Estimates, from a fitted model

# ML-estimated Debye θ [K]
Zr₀.₈Sc₀.₂O₁.₉₆₁₅ | 576
CrBaSr₂N₅ | 327
SAsSi | 233
Zn₁₀Sr₃RbP₉ | 329
Bi₂RbS₃ | 183
Ba0.42Ni4Sb9.47Sn2.53 (Im-3) | 253
cesium stannate (C2/m, monoclinic) | 216
Ho2Pt2O7 | 398
Sr₈Ga₁₁.₇Si₃₄.₃ (Pm3̄n, cubic) | 385
NbGd₃S₈ | 289
GeIn2Rh (I-4m2) | 253
Co2Ge2Yb | 309
CdP | 257
Si₅PdSb₃ | 319
LaP12Ir4 (Im-3) | 439
Zr₂Sc | 288